Surrogate-model predictions

Crystal	Theory	Remark	W_sep [J m-2]
α-Th (110) with a D88 Ti₅Si₃ (101̄0) overlayer	ML-predicted r2SCAN+rVV10	-	2.9
hexagonal Ti₂InN (0001) with a cubic TiIr₃ (110) overlayer	ML-predicted r2SCAN+rVV10	-	6.2
P63/mmc Mg(0001) on P6/mmm YSi2(11-20)	ML-predicted r2SCAN+rVV10	-	1.2
Fm-3m ZrB12(100) on Pm-3m TbHg(100)	ML-predicted r2SCAN+rVV10	-	3.9
I4/mcm W5Si3(101) on P63/mmc MoS2(0001)	ML-predicted r2SCAN+rVV10	this method failed a lab check: work of separation	1.1
monoclinic MgV₂O₆ (001) with a monoclinic InTaO₄ (010) overlayer	ML-predicted r2SCAN+rVV10	-	1.1
P21/m ZrS3(001) on F-43m AlSb(110)	ML-predicted r2SCAN+rVV10	-	0.4
rhombohedral RbTmS₂ (0001) with a hexagonal CdS (112̄0) overlayer	ML-predicted r2SCAN+rVV10	-	0.3
tetragonal Hf₃Ge (100) with a tetragonal Hf₃Te₂ (001) overlayer	ML-predicted r2SCAN+rVV10	-	1.6
cubic ScAl₃ (111) with a bcc Na (110) overlayer	ML-predicted r2SCAN+rVV10	-	1
cubic LaPd₃ (110) with a TiSi₂ (010) (Cmcm) overlayer	ML-predicted r2SCAN+rVV10	-	3.4
P6322 Ni3N(10-11) on P63/mmc Ti3Al(10-10)	ML-predicted r2SCAN+rVV10	-	5.2